Crystal  Method  Remark  Hole barrier from In0.3125Ga0.6875Sb into In0.3125Al0.6875As0.5625Sb0.4375 [eV]
interface of InGaSb (31.25% In) with In0.3125Al0.6875As0.5625Sb0.4375, coherently strained to (001)-oriented InP  ML-HSE06 + SOC  this method failed a lab check  0.83